Predictions of a model fitted to DFT for materials that may not exist (not simulated directly):

CdS3Zn2 (space group Cc, no. 9) by ML-r2SCANh → ion-clamped dielectric constant 5.20
GaLi12Mg6 (space group R-3, no. 148) by ML-r2SCAN+rVV10 → ΔEf -0.04 eV atom⁻¹
Au2CsCuS2 (space group C2/m, no. 12) by ML-r2SCAN+rVV10 → electron effective mass 0.41 mₑ
Ca2ZnBiP (space group P21/m), P vacancy by ML-DD-RSH-CAM (remark: further charges may be stable) → (0/+) defect level above the top of the valence band 0.73 eV
Pb(111) on Bi2O3(010) (bismite structure) by ML-r2SCAN+rVV10 (remark: this method failed a lab check) → work of interfacial separation per unit area 0.37 J/m2
amorphous As16Si5Te59Ge20 by an ML model of a learned potential → density 5.09 g cm⁻³
La (space group P63/mmc, no. 194), single strontium impurity atom by ML-r²SCAN → enthalpy of solution from the pure element 0.42 eV
CuIr2MgTi2Zn2 (space group P-4m2, no. 115) by ML-r²SCAN → predicted Eg 0.00 eV
HfNi3 (space group Pm-3m, no. 221), (221)-oriented surface by ML-r²SCAN → workfunction 4.29 eV
Y2RuIn3 (space group P63/mmc), (10-10) surface by ML-r²SCAN → workfunction 3.40 eV
largely disordered CuHf on an Al2O3 substrate, with 2 interfacial O atoms per nm² by ML-r²SCAN (remark: a learned potential made the glass) → work of separation with slabs frozen at the interface geometry 3.54 J/m2
Sr3Li2Ca3TiO9 (space group P1) by ML-r²SCAN → predicted Eg 3.81 eV
C8In3O24Sc2Y3 (space group Cc, no. 9) by ML-r2SCAN+U (remark: without LO-TO splitting) → highest-frequency Γ mode without LO–TO splitting 1610 1/cm
amorphous 49.3Ta2O5-28.4ZrO2-22.4TiO2 (mol%) by ML-r2SCAN+rVV10 (remark: a learned potential made the glass) → formation energy per atom (E_form) -3.17 eV atom⁻¹
Ti(0001) on MoSi2(110) (molybdenum disilicide structure) by ML-r2SCAN+rVV10 (remark: this method failed a lab check) → work of interfacial separation per unit area 4.74 J/m2
Ge4Na22S9 (space group P1, no. 1), sodium vacancy (Vac_Na) diffusion, ion charge: 2, path: the easiest by ML-HSE06 on a learned potential's paths → migration energy ΔEm 0.34 eV
CaSbAsF8 (space group Pbcm) by ML-r2SCAN+U+rVV10 and HSE06 → ε(0) 7.8
O3SiSr (space group P-1, no. 2), Li_Sr center by ML-r2SCAN with HSE06 band edges (remark: further charges may be stable) → (-/0) defect level above the top of the valence band 1.65 eV
EuRuS (space group Cmce), Ru and S on each other's sites, charge: 0 by ML-r²SCAN → ΔE for site exchange of a nearby atom pair 3.48 eV
GaN–La0.7B0.3O1.09N0.27 interface by ML-r2SCAN with hybrid band edges (remark: a learned potential made the glass; this method failed a lab check) → electron injection barrier 1.61 eV
Fm-3m PbSe(100)/Cm InGa3N4(010) [wurtzite (11-20)] stack by ML-r2SCAN+rVV10 (remark: this method failed a lab check) → interface separation energy 0.98 J/m2
CuGaTi2 (space group Fm-3m, no. 225), (331)-oriented surface by ML-r²SCAN → workfunction 4.05 eV
C2/m AlNbO4(001) on Fd-3m Ge(100) by ML-r2SCAN+rVV10 (remark: this method failed a lab check) → interface separation energy 0.57 J/m2
W3Nb on a ZrO2 substrate by ML-r²SCAN (remark: a learned potential made the glass; this method failed a lab check) → effective work function 3.97 eV
FeGe2Ni (space group P21, no. 4), (10-1)-oriented surface by ML-r²SCAN → workfunction 4.70 eV
HfSi2/β-Ga2O3(100) interface by ML-r²SCAN → interface energy E_int -2.05 J/m2
Ti2Ga3/diamond(100) interface by ML-r2SCAN with HSE06 band edges (remark: this method failed a lab check) → φBn 3.82 eV
HfMn2Nb3Zn12 (space group P-42m, no. 111) by ML-r²SCAN → predicted Eg 0.00 eV
F-43m BAs(111)A/Pnma YAlO3(110) by ML-r2SCAN+rVV10 with HSE06 band edges → VBO (film − the substrate) 4.54 eV
MnMo3 (space group Fm-3m, no. 225), (211)-oriented surface by ML-r²SCAN → surface formation energy 2.82 J/m2
BInLi2Te4 (space group I-4, no. 82) by ML-G0W0 with spin-orbit coupling → predicted Eg 2.55 eV
BeCd7Se8 (space group F-43m, no. 216), Se_Be center by ML-DD-RSH-CAM (remark: further charges may be stable) → (-/0) defect level above the top of the valence band 1.86 eV